Machine-learned estimates follow: all values approximate what the named method would give, and none is a calculation or measurement. Some random noise has been added.

At the ML-predicted r2SCAN level, the film-substrate work of separation (including relaxation, with the impurity remaining on the surface where it is more stable) for NiAl(110) in contact with α-MoB-type WB(112) across an interface containing 1.2e15 B atoms per square centimetre (remark: not checked against measurements) is 2.5 J/m².
The ML-predicted r2SCAN+rVV10 prediction for the work of separation of Na(110) deposited over H at a coverage of 2/3 ML on fluorite-type SrF₂(111) (remark: this method failed a lab check: a work of adhesion's change between two substrates) is 0.5 J/m².
Entry for Sn(100) bonded to Ga-ended 211 MAX-type Ti₂GaC(0001) with a sheet density of 6.2e14 Cl atoms per cm² in between (remark: not checked against measurements): ML-predicted r2SCAN relaxed film-substrate work of separation = 0.0 J/m².
For the Ta(110)/molybdenum disilicide-type WSi₂(101) interface after the addition of Cr at an areal density of 7.4 nm^-2 (remark: not checked against measurements), we find the ML-predicted r2SCAN relaxed film-substrate work of separation to be 4.0 J/m².
Next is CuZn(110) in contact with TaN(001) (rock salt type) across an interface containing 1.0e15 atoms/cm² of Al (remark: this method has passed no lab check, and failed one on pairs that react), where ML-predicted r2SCAN+rVV10 puts the work of separation (relaxed, with the impurity staying on whichever surface gives the lower energy) at 2.5 J/m².
Note that the ML-predicted r2SCAN interfacial work of separation for Ga(010) deposited over O at 8.0 atoms per nm² on CrB-type TaB(111) (remark: not checked against measurements) is 1.31 J/m².
The ML-predicted r2SCAN result for the relaxed separation work (lower of the values for leaving the impurity on the film or on the substrate) of an interface holding Cl at a dose of 5.1e14 cm^-2 between Pd(111) and wolframite-type ZnWO₄(010) (remark: not checked against measurements) is about 0.0 J/m².
In the ML-predicted r2SCAN description of an overlayer of In(101) on Ti-ended Mn5Si3-type Ti₅Si₃(0001) with F at a dose of 1.2e15 cm^-2 at the buried interface (remark: not checked against measurements), the relaxed separation work is 0.29 J/m².
The ML-predicted r2SCAN+rVV10 number for the relaxed separation work of the Al(111)/calcium hexaboride-type LaB₆(111) interface after the addition of O impurities at 1.0e15 cm⁻² (remark: this method has passed no lab check, and failed one on pairs that react) is about 0.54 J/m².
Turning to β-YF3-type YF₃(010) covered first with 4.8e14 O atoms per square centimetre and then with La(001) (remark: this method failed a lab check: a work of adhesion's change between two substrates), the ML-predicted r2SCAN+rVV10 relaxed separation work (lower of the values for leaving the impurity on the film or on the substrate) amounts to 0.89 J/m².
